Machine-learning estimates, not calculations

At the estimated DFT-HSE06 level, a Cl_{C}-Sc_{Si} pair in 4H-SiC (P6_3mc, No. 186) (remark: shallow levels aren't counted) shows a transition level above valence band (+1/0) of 2.6 eV.
According to ML-estimated DFT-HSE06, an Al_{Sn}-Be_{Sn} pair in rutile SnO2 (P4_2/mnm, No. 136) has a binding energy (positive if they attract) (Al_Sn(-1) + Be_Sn(-1) → Al_Sn–Be_Sn(-2)) of 0.04 eV.
According to ML-DFT-HSE06, a B_{Hf}-Mg_{Hf} pair in ferroelectric orthorhombic HfO2 has a binding energy (positive if they attract) (B_Hf(-2) + Mg_Hf(-2) → B_Hf–Mg_Hf(-4)) of -0.26 eV.
According to ML-predicted DFT-HSE06, Cd on Ga's site next to interstitial Fe in wurtzite GaN (P63mc) (remark: shallow levels aren't counted) has a transition level above valence band (0/-1) of 3.18 eV.